Estimated by a model fitted to DFT

| formula | functional | remark | interfacial work of separation [J/m^2] |
|---|---|---|---|
| TiN(001)/Li2CO3(001) stack | ML-predicted r²SCAN+rVV10 | this method failed a lab check: a work of adhesion's change between two substrates | 0.54 |
| Cmcm TiSi2(010) on Fm-3m VH2(111) | ML-predicted r²SCAN+rVV10 | - | 2.81 |
| P-6m2 WC(10-11)/Fm-3m K2Te(111) junction | ML-predicted r²SCAN+rVV10 | this method failed a lab check: work of separation | 0.63 |
| Pm-3n Cr3Si(110) on Pm-3m ZrRh3(110) | ML-predicted r²SCAN+rVV10 | - | 5.57 |
| P42/mnm RuO2(101) on Fm-3m K2Se(111) | ML-predicted r²SCAN+rVV10 | this method failed a lab check: work of separation | 0.53 |
| P-42_1c Pd4S(110)/C2/c Nb2O5(100) junction | ML-predicted r²SCAN+rVV10 | this method failed a lab check: work of separation | 1.26 |
| R-3m PdCoO2(0001)/P6_3/mmc Ho(10-11) junction | ML-predicted r²SCAN+rVV10 | - | 5.9 |
| Fm-3m Al(110) on Fm-3m Ni(100) | ML-predicted r²SCAN+rVV10 | - | 4.16 |